Output of a DFT surrogate

monoclinic Sn₉PtO₂₀ (space group C2/m, #12), neutral tin vacancy, in the tin-rich limit
functional: ML-r2SCAN
formation energy: 11.1 eV

VZn3AsAt5 (space group Pnma), neutral As vacancy, As-rich
functional: ML-r²SCAN+rVV10
formation energy: 2.5 eV

orthorhombic V₄BaO₁₁ (space group Cmc2₁, #36), neutral vanadium vacancy, in the vanadium-rich limit
functional: ML-r²SCAN+U
formation energy: 10.2 eV

Ba4P2Te (space group I-42d), neutral Te vacancy, Te-rich
functional: ML-r²SCAN+rVV10
formation energy: 4.5 eV

tetragonal Ga₂Ba₃O₆ (space group I4/mmm, #139), neutral oxygen vacancy, in the oxygen-rich limit
functional: ML-r2SCAN
formation energy: 4.1 eV

K2CaTiZrN4 (space group R3m), neutral N vacancy, N-rich
functional: ML-r2SCAN
formation energy: 3.5 eV

tetragonal ordered Ba₀.₅Ca₁.₅GaNbO₆ (space group P4/nmm, #129), neutral oxygen vacancy, in the oxygen-rich limit
functional: ML-r2SCAN
formation energy: 5.5 eV

monoclinic Y₄CP (space group C2/c, #15), neutral carbon vacancy, in the carbon-rich limit
functional: ML-r2SCAN
formation energy: 1.6 eV

Mg2VP3 (space group Cmc21), neutral P vacancy, P-rich
functional: ML-r2SCAN
formation energy: 2.3 eV

monoclinic Sn₄In₂Mg₃ (space group C2/m, #12), neutral tin vacancy, in the tin-rich limit
functional: ML-r2SCAN
formation energy: 0.2 eV

hexagonal Mn₃Pt₂Y (space group P6/mmm, #191), neutral yttrium vacancy, in the yttrium-rich limit
functional: ML-r2SCAN
formation energy: 3.9 eV

monoclinic Au₃Rb₃Cl₈ (space group C2/c, #15), neutral chlorine vacancy, in the chlorine-rich limit
functional: ML-r²SCAN+rVV10
formation energy: 1.5 eV

tetragonal Zn₂AgTlSe₄ (space group I-42m, #121), neutral thallium vacancy, in the thallium-rich limit
functional: ML-r2SCAN
formation energy: 2.9 eV

orthorhombic Rh₈La₄P₉ (space group Cmcm, #63), neutral lanthanum vacancy, in the lanthanum-rich limit
functional: ML-r2SCAN
formation energy: 4.3 eV

hexagonal PtTi₃ (space group P6₃/mmc, #194), neutral titanium vacancy, in the titanium-rich limit
functional: ML-r2SCAN
formation energy: 2.0 eV

orthorhombic La₂TeMnSe₅ (space group Cmc2₁, #36), neutral lanthanum vacancy, in the lanthanum-rich limit
functional: ML-r2SCAN
formation energy: 7.0 eV

rhombohedral Y₁₃Ge₂S₁₄ (space group R3, #146), neutral yttrium vacancy, in the yttrium-rich limit
functional: ML-r2SCAN
formation energy: 1.6 eV

trigonal diindium selenide (space group P31m, #157), neutral indium vacancy, in the indium-rich limit
functional: ML-r²SCAN+rVV10
formation energy: 0.2 eV

WTiS4 (space group Cmm2), neutral Ti vacancy, Ti-rich
functional: ML-r²SCAN+rVV10
formation energy: 6.6 eV

tetragonal GaIn₅Ca (space group P4/mmm, #123), neutral gallium vacancy, in the gallium-rich limit
functional: ML-r2SCAN
formation energy: 0.4 eV

tetragonal AuCu₄Pd₄ (space group I4/mmm, #139), neutral palladium vacancy, in the palladium-rich limit
functional: ML-r2SCAN
formation energy: 1.2 eV

cubic Bi₂BaO₄ (space group Fd-3m, #227), neutral barium vacancy, in the barium-rich limit
functional: ML-r2SCAN
formation energy: 8.1 eV

monoclinic SbB₂CO₆ (space group P2₁/c, #14), neutral oxygen vacancy, in the oxygen-rich limit
functional: ML-r²SCANh
formation energy: 4.2 eV

tetragonal Fe₃Bi₆Sb₁₈Pd₂O₃ (space group P-4m2, #115), neutral iron vacancy, in the iron-rich limit
functional: ML-r2SCAN
formation energy: 0.5 eV